Estimated by a model fitted to DFT

At the estimated hybrid DFT (HSE06) level, C on O's site next to Hf on Ti's site in rutile TiO2 [P42/mnm] shows a binding energy for (C_O–Hf_Ti)[+6] from C_O[+6] + Hf_Ti[0] (isolated defects minus complex) of 0.09 eV.
According to surrogate hybrid DFT (HSE06), vanadium in an interstitial position next to interstitial N in aluminum nitride has a binding energy for EF at the VBM (isolated defects minus complex) of -1.59 eV.
According to surrogate hybrid DFT (HSE06), S on F's site next to a vacancy of Ca in CaF2 [Fm-3m] has a binding energy for (S_F–V_Ca)[+3] from S_F[+3] + V_Ca[0] (isolated defects minus complex) of 5.38 eV.
At the ML-predicted hybrid DFT (HSE06) level, Be on Si's site next to interstitial Si in alpha-quartz SiO2 [P3221] shows a binding energy for (Be_Si–Si_i)[-2] from Be_Si[-2] + Si_i[0] (isolated defects minus complex) of 1.34 eV.
At the surrogate hybrid DFT (HSE06) level, Ga replacing C next to F replacing Si (Ga_C–F_Si) in 4H-silicon carbide shows a binding energy for neutral pair from neutral constituents (isolated defects minus complex) of 3.83 eV.
At the ML-estimated hybrid DFT (HSE06) level, Na on Hf's site next to interstitial H in HfO2 [Pca21] shows a binding energy for EF at the CBM (isolated defects minus complex) of 0.09 eV.
At the ML-estimated hybrid DFT (HSE06) level, Cd replacing Ga next to Ag replacing Ga (Cd_Ga–Ag_Ga) in gallium phosphide shows a binding energy for EF at midgap (isolated defects minus complex) of -0.48 eV.
According to ML-predicted hybrid DFT (HSE06), H in an interstitial position next to Cu in an interstitial position (H_i–Cu_i) in cubic boron arsenide has a binding energy for (Cu_i–H_i)[+2] from Cu_i[+1] + H_i[+1] (isolated defects minus complex) of -0.17 eV.